Surrogate-model predictions

With ML-predicted r2SCAN, we obtain for zirconium-vacancy-assisted migration of zirconium-site arsenic in rock-salt zirconium nitride (Fm-3m) a migration barrier of 3.12 eV.

With ML-estimated r2SCAN, we obtain for migration of the boron interstitial in rhombohedral lithium tantalate (R3c) (singly positive) a migration barrier of 1.25 eV.

Calculations on migration of the ruthenium interstitial in zinc-blende ZnS (F-43m) (net charge 0) with surrogate r2SCAN yield a migration barrier of 1 eV.

With ML-estimated HSE06, we obtain for migration of the ruthenium interstitial in wurtzite beryllium oxide (P63mc) (doubly positive) a migration barrier of 2.32 eV.

Calculations on migration of the palladium interstitial in bixbyite yttria (Ia-3) (triply positive) with ML-estimated r2SCAN yield a migration barrier of 1.58 eV.

Calculations on migration of the carbon interstitial in zircon-type ZrSiO4 (I41/amd) (net charge +4) with ML-HSE06 yield a migration barrier of 1.96 eV.

With ML-HSE06, we obtain for migration of the ruthenium interstitial in zinc-blende cadmium telluride (F-43m) (doubly positive) a migration barrier of 1.01 eV.

With surrogate HSE06, we obtain for fluorine-vacancy-assisted migration of fluorine-site silicon in fluorite-type calcium fluoride (Fm-3m) (doubly negative) a migration barrier of 2.39 eV.

With ML-estimated r2SCAN, we obtain for nitrogen-vacancy-assisted migration of nitrogen-site niobium in rock-salt titanium nitride (Fm-3m) a migration barrier of 3.86 eV.

Calculations on migration of the platinum interstitial in bixbyite indium(III) oxide (Ia-3) (net charge 0) with ML-HSE06 yield a migration barrier of 1.4 eV.

Calculations on migration of the silver interstitial in diamond-cubic carbon (Fd-3m) (singly positive) with estimated HSE06 yield a migration barrier of 2.33 eV.

With ML-estimated HSE06, we obtain for In migration by the vacancy mechanism in ZnO (P63mc) (wurtzite, on Zn's site, paired with a vacancy of Zn, charge -1) a migration barrier of 1.27 eV.

Calculations on Ta migration by the interstitial mechanism in La2O3 (P-3m1) (hexagonal, charge +2) with ML-r2SCAN yield a migration barrier of 1.56 eV.

With ML-r2SCAN, we obtain for migration of the barium interstitial in α-quartz silica (P3221) (doubly positive) a migration barrier of 0.37 eV.

With surrogate HSE06, we obtain for Zr migration by the vacancy mechanism in SiC (P63mc) (4H, on C's site, paired with a vacancy of C, charge 0) a migration barrier of 4.85 eV.

Calculations on migration of the tungsten interstitial in corundum aluminum oxide (R-3c) (triply positive) with ML-HSE06 yield a migration barrier of 3.6 eV.

Calculations on gallium-vacancy-assisted migration of gallium-site strontium in zinc-blende gallium phosphide (F-43m) (net charge -4) with estimated r2SCAN yield a migration barrier of 2.37 eV.

With ML-estimated r2SCAN, we obtain for migration of the tantalum interstitial in zinc-blende ZnSe (F-43m) (triply positive) a migration barrier of 1.38 eV.

Calculations on migration of the arsenic interstitial in polar orthorhombic hafnia (Pca21) (net charge 0) with ML-estimated r2SCAN yield a migration barrier of 1.15 eV.

Calculations on C migration by the interstitial mechanism in ZrO2 (P42/nmc) (tetragonal, charge -2) with ML-r2SCAN yield a migration barrier of 1.64 eV.

With ML-estimated HSE06, we obtain for migration of the palladium interstitial in zinc-blende boron arsenide (F-43m) (doubly positive) a migration barrier of 1.61 eV.

Calculations on B migration by the vacancy mechanism in NiSi2 (Fm-3m) (fluorite-type, on Ni's site, paired with a vacancy of Ni) with ML-predicted r2SCAN yield a migration barrier of 2.55 eV.

With estimated r2SCAN, we obtain for oxygen-vacancy-assisted migration of oxygen-site tellurium in garnet YAG (Ia-3d) (doubly positive) a migration barrier of 2.8 eV.

With ML-predicted r2SCAN, we obtain for migration of the iron interstitial in tetragonal tin monoxide (P4/nmm) (net charge 0) a migration barrier of 0.62 eV.

Calculations on Ni migration by the interstitial mechanism in TiO2 (P42/mnm) (rutile, charge +4) with surrogate HSE06 yield a migration barrier of 1.62 eV.

Calculations on aluminum-vacancy-assisted migration of aluminum-site phosphorus in wurtzite aluminum nitride (P63mc) (singly negative) with ML-predicted HSE06 yield a migration barrier of 3.67 eV.

Calculations on Y migration by the vacancy mechanism in NiSi (Pnma) (orthorhombic, on Si's site, paired with a vacancy of Si) with surrogate r2SCAN yield a migration barrier of 2.07 eV.

With surrogate r2SCAN, we obtain for silicon-vacancy-assisted migration of silicon-site ruthenium in C54 titanium disilicide (Fddd) a migration barrier of 1.46 eV.

Calculations on silicon-vacancy-assisted migration of silicon-site strontium in diamond-cubic silicon (Fd-3m) (doubly positive) with estimated r2SCAN yield a migration barrier of 2.46 eV.

With estimated r2SCAN, we obtain for migration of the molybdenum interstitial in α-quartz germania (P3121) (singly positive) a migration barrier of 1.03 eV.

Calculations on migration of the niobium interstitial in rock-salt magnesium oxide (Fm-3m) (doubly positive) with ML-HSE06 yield a migration barrier of 1.69 eV.

Calculations on arsenic-vacancy-assisted migration of arsenic-site fluorine in ordered zinc-blende In0.5Ga0.5As (P-4m2) (triply positive) with surrogate r2SCAN yield a migration barrier of 2.12 eV.